## Sb63Te22Se15 glass
ML-r2SCAN+rVV10 results
remark: a learned potential made the glass
Young's modulus: 25.6 GPa

## Sb45Ga15Ge10Se30 glass
ML-r2SCAN+rVV10 results
remark: a learned potential made the glass
Young's modulus: 34.9 GPa

## Hf0.87Pb0.13O0.609N0.841 glass
ML-r2SCAN+rVV10 results
remark: a learned potential made the glass
Young's modulus: 141 GPa

## C55Si29N16 glass (mass density 3.011 g cm⁻³)
ML-r2SCAN+rVV10 results
remark: a learned potential made the glass
Young's modulus: 318 GPa

## 29.7Al2O3–26.6La2O3–26.6SiO2–17.2HfO2 glass (mol%)
ML-r2SCAN+rVV10 results
remark: a learned potential made the glass
Young's modulus: 97 GPa

## amorphous Si49Zr25Al22La4 oxide
ML-r2SCAN+rVV10 results
remark: a learned potential made the glass
Young's modulus: 86 GPa

## glassy Zn55W15Nb30
ML-DFT-r2SCAN results
remark: a learned potential made the glass; the modulus is about 15% above a fully relaxed glass's
Young's modulus: 123 GPa

## Ta65N35 glass
ML-DFT-r2SCAN results
remark: a learned potential made the glass; the modulus is about 15% above a fully relaxed glass's
Young's modulus: 233 GPa

## Sb37Te49S14 glass
ML-r2SCAN+rVV10 results
remark: a learned potential made the glass
Young's modulus: 20.4 GPa

## Hf0.81La0.16Zr0.03O1.698N0.148 glass
ML-r2SCAN+rVV10 results
remark: a learned potential made the glass
Young's modulus: 135 GPa

## amorphous As13Sb3Se84
ML-r2SCAN+rVV10 results
remark: a learned potential made the glass
Young's modulus: 12.8 GPa

## amorphous Si51Al43Mg6 oxide
ML-r2SCAN+rVV10 results
remark: a learned potential made the glass
Young's modulus: 91 GPa

## amorphous Bi46Ta46Zr8 oxide
ML-r2SCAN+rVV10 results
remark: a learned potential made the glass
Young's modulus: 71 GPa

## Si0.5Ti0.5O1.797N0.135 glass
ML-r2SCAN+rVV10 results
remark: a learned potential made the glass
Young's modulus: 85 GPa

## Sb21S34Te45 glass
ML-r2SCAN+rVV10 results
remark: a learned potential made the glass
Young's modulus: 19.9 GPa

## Ta42Si16N21H21 glass (mass density 2.920 g cm⁻³)
ML-r2SCAN+rVV10 results
remark: a learned potential made the glass
Young's modulus: 292 GPa

## 64.9MgO–23In2O3–6.8P2O5–5.4Al2O3 glass (mol%)
ML-r2SCAN+rVV10 results
remark: a learned potential made the glass
Young's modulus: 112 GPa

## amorphous W40Sb42Se18
ML-r2SCAN+rVV10 results
remark: a learned potential made the glass
Young's modulus: 61 GPa

## amorphous Li42Ta38La20 oxide
ML-r2SCAN+rVV10 results
remark: a learned potential made the glass
Young's modulus: 84 GPa

## Sb22Ga8S44Se26 glass
ML-r2SCAN+rVV10 results
remark: a learned potential made the glass
Young's modulus: 21.3 GPa

## 80ZrO2–11.1Al2O3–8.9SiO2 glass (mol%)
ML-r2SCAN+rVV10 results
remark: a learned potential made the glass
Young's modulus: 136 GPa

## 32.4In2O3–62.1SnO2–5.5Ga2O3 glass (mol%)
ML-r2SCAN+rVV10 results
remark: a learned potential made the glass
Young's modulus: 118 GPa

## amorphous Al63Sb37 oxynitride with 16% N
ML-r2SCAN+rVV10 results
remark: a learned potential made the glass
Young's modulus: 116 GPa

## amorphous Ga8Se77S15
ML-r2SCAN+rVV10 results
remark: a learned potential made the glass
Young's modulus: 13.5 GPa

## amorphous Ba51Si34Nb15 oxide
ML-r2SCAN+rVV10 results
remark: a learned potential made the glass
Young's modulus: 49.8 GPa

## glassy Co79B18Ta3
ML-DFT-r2SCAN results
remark: a learned potential made the glass; the modulus is about 15% above a fully relaxed glass's
Young's modulus: 178 GPa

## Sb36Ge35Sn6S23 glass
ML-r2SCAN+rVV10 results
remark: a learned potential made the glass
Young's modulus: 41.1 GPa

## amorphous W28B54Mo18
ML-DFT-r2SCAN results
remark: a learned potential made the glass; the modulus is about 15% above a fully relaxed glass's
Young's modulus: 288 GPa

## C78H22 glass (mass density 1.595 g cm⁻³)
ML-r2SCAN+rVV10 results
remark: a learned potential made the glass
Young's modulus: 101 GPa

## amorphous C46N20Na23H11 at 2.887 g/cm³
ML-r2SCAN+rVV10 results
remark: a learned potential made the glass
Young's modulus: 273 GPa

## 47.3SiO2–30.1CaO–15.1TiO2–7.5Al2O3 glass (mol%)
ML-r2SCAN+rVV10 results
remark: a learned potential made the glass
Young's modulus: 76 GPa

## glassy Co74B22Nb4
ML-DFT-r2SCAN results
remark: a learned potential made the glass; the modulus is about 15% above a fully relaxed glass's
Young's modulus: 186 GPa